Neural-network predictions for real and hypothetical materials.

Crystal; Space group; Theory; Young's modulus [GPa]
Ba5Sr7; Pmm2; ML-r2SCAN; 14.5
HfV2O7; C2; ML-r2SCAN; 85
Ba20Si2Ge3Bi10; R-3m; ML-r2SCAN+rVV10; 39.1
Y5Bi2Pd4; Pbam; ML-r2SCAN; 81
Be4SiC3; P-4m2; ML-r2SCAN; 463
Ni6Ga2O9; P21/m; ML-r2SCAN+U; 244
Rb4CuI5; P-1; ML-r2SCAN+rVV10; 15.0
LiY2Cl7; P-1; ML-r2SCAN+rVV10; 22.3